Learned estimates of DFT results for real and hypothetical materials

crystal; symmetry; functional; single-crystal elastic constant C33 [GPa]
YWRu; Imma, orthorhombic; ML-r²SCAN; 241
PbSi₂O₆; P2₁/c, monoclinic; ML-r²SCAN; 140
V6MnGe; P4/mmm; ML-r²SCAN; 262
RaLaCuSe₃; Pnma, orthorhombic; ML-r²SCAN+rVV10; 81
La₁₂Zr₉In₃Cu₄; P2₁2₁2₁, orthorhombic; ML-r²SCAN; 83
GaSi₂₀Ag₃Ir₃₂; P4/mmm, tetragonal; ML-r²SCAN; 351
RhPd₄Al₅; P4/mmm, tetragonal; ML-r²SCAN; 223
CsDy2Cl7; P-3c1; ML-r²SCAN+rVV10; 31
La₂Zn₃CoAl₄; P4̄m2, tetragonal; ML-r²SCAN; 123
Sr₂AlMoO₆; R3̄m, rhombohedral; ML-r²SCAN+U; 295
Pd(SiO₃)₂; P2₁/c, monoclinic; ML-r²SCAN; 143
Y₈La₂Ge; Immm, orthorhombic; ML-r²SCAN; 71
Y₂SbTe₂; Ibam, orthorhombic; ML-r²SCAN; 100
Sm₂Eu₂ZnNi₃Ag₂; Cm, monoclinic; ML-r²SCAN; 89
BaAl2Te4; Cccm; ML-r²SCAN+rVV10; 43
Ba₂Sc₄GaAl₃; P4̄m2, tetragonal; ML-r²SCAN; 71